{"formula": "Au1 Bi2 Sr4", "sg": "R-3m", "xc": "ML-r²SCAN+rVV10", "plasma frequency [eV]": 2.21}
{"formula": "Ti3AlN(110)/Cu(111) stack", "xc": "ML-r²SCAN+rVV10", "remark": "this method failed a lab check", "work of separation [J/m²]": 3.60}
{"formula": "Ga5 P3 Se1 Te2", "sg": "P21/m", "xc": "ML-HSE", "electronic permittivity": 8.8}
{"formula": "As2 Mg1 Sn1", "sg": "I-42d", "xc": "ML-HSE06 with spin-orbit coupling where it matters, over all directions", "electron effective mass [electron masses]": 0.102}
{"formula": "amorphous NiAu (atomic ratio Ni:Au = 64:36)", "xc": "ML-r²SCAN", "remark": "a learned potential made the glass; the modulus is about 15% above a fully relaxed glass's", "Young's modulus [GPa]": 87}
{"formula": "R-3c LaAlO3(11-20) on Fd-3m La2Hf2O7(110)", "xc": "ML-r²SCAN+rVV10", "remark": "this method failed a lab check", "work of separation [J/m²]": 1.11}
{"formula": "Ni8 P1 Zn2", "sg": "Cmcm", "xc": "ML-r²SCAN", "formation energy [eV per atom]": -0.22}
{"formula": "Ag8Au2Zn", "sg": "C2/m", "xc": "ML-r²SCAN", "formation energy [eV per atom]": -0.04}
{"formula": "Sr6Ac3Cu6Ir2", "sg": "P6/mmm", "case": "(11-20) surface", "xc": "ML-r²SCAN+rVV10", "work function [eV]": 2.64}
{"formula": "NiTiO3", "sg": "R-3", "case": "neutral O vacancy, O-rich", "xc": "ML-r²SCAN", "formation energy [eV]": 5.47}
{"formula": "AlSb–Ga0.75Al0.25Sb heterointerface on MgSe(001)", "xc": "ML-HSE06 with spin–orbit coupling", "remark": "this method failed a lab check", "hole barrier from the first layer into the second [eV]": -0.31}
{"formula": "CuRhO2(10-14)/K2S(110) stack, fit 2", "xc": "ML-r²SCAN+rVV10", "remark": "this method failed a lab check", "work of separation [J/m²]": 1.28}